Machine-learning estimates for real and hypothetical materials:

[ML-r2SCAN] Ra2ZnTeO6 (space group R-3m): effective mass of holes in the c direction = 4.2 mₑ